Properties predicted by machine learning for known or invented materials (not first-principles results)

## P63/mmc PtSb(10-11) on R-3m Bi4Te3(01-15)
ML-r2SCAN+rVV10 with HSE06 band edges results
remark: this method failed a lab check
electron barrier: 0.11 eV

## orthorhombic lanthanum lutetium oxide (001) contacted by tetragonal molybdenum disilicide (001), fit 4
ML-r2SCAN+rVV10 with HSE06 band edges results
remark: this method failed a lab check
electron barrier: 2.64 eV